# ML estimates for known or invented materials (not calculations)

We ran ML-r²SCAN on monoclinic V₁₆Mg₉O₂₅ (space group #12) and found that its effective mass of electrons is 0.67 m₀.

We ran ML-r²SCAN on the orthorhombic BiYO₂I₂(001) surface (space group #25) and found that its surface formation energy is 0.04 J/m2.

We ran an ML model of a learned potential on amorphous Se77Sc23 oxynitride with 33% N and found that its dens. is 3.90 g/cm³.

We ran ML-r²SCAN on monoclinic Ga₄Nb₃TaMg₈N₁₆ (space group #3) and found that its static relative permittivity is 11.8.

When triclinic RbCoS₂O₈ (space group #2) is calculated with ML-r²SCAN+U, the E_form is -1.62 eV per atom.

We ran ML-r²SCAN+U and HSE06 on NiMn4O8 (space group C2/m) and found that its static relative permittivity is 11.0.

We ran ML-r²SCAN on Au at infinite dilution in hexagonal ruthenium (space group #194) and found that its enthalpy of solution from the pure element is 1.45 eV.

We ran ML-HSE on monoclinic CuLi₃Rb₂SeS₂ (space group #12) and found that its estimated band gap Eg is 2.75 eV.